ML estimates:

When IrNa$_{2}$O$_{3}$ (Pnma, no. 62) is calculated with ML-r2SCAN shifted to the HSE06 gap, the index of refraction along c at a wavelength of 589 nm is 2.22.